Ca$_4$Pd$_2$Au in C2/m | ML-r²SCAN | shear modulus G 18.5 GPa